Estimates for ideal, clean interfaces

According to ML-estimated r²SCAN+rVV10, the Hf(0001)/NbSi2(11−21) (C40 type) interface (remark: this method has passed no lab check, and failed one on pairs that react) has an ideal work of separation (W_sep) of 4.2 J/m².
According to ML-estimated r²SCAN+rVV10, a SiO2(101) (P43212)/KF(100) (Fm-3m) stack has a separation work of 1 J/m².
At the ML-estimated r²SCAN+rVV10 level, a SrHg(100) (Pm-3m)/LaSb(100) (Fm-3m) stack shows a separation work of 1 J/m².
At the ML-estimated r²SCAN+rVV10 level, Pm-3m HoTl(110) on Fm-3m Co2MnGa(100) shows a separation work of 3.2 J/m².
At the ML-estimated r²SCAN+rVV10 level, a Fe(110) (Im-3m)/SrCaSi(100) (Pnma) stack (remark: this method failed a lab check: work of separation) shows a separation work of 1.2 J/m².
According to ML-estimated r²SCAN+rVV10, Pm-3m CsCl(100) on R-3m CuAlO2(01-12) has a separation work of 0.6 J/m².
According to ML-estimated r²SCAN+rVV10, P-3m1 La2O2S(0001) on P-421m BaSe3(100) has a separation work of 1 J/m².
According to ML-estimated r²SCAN+rVV10, Cd(0001) on W-ended W2B(001) (CuAl2 structure) (remark: this method has passed no lab check, and failed one on pairs that react) has an ideal work of separation (W_sep) of 2.6 J/m².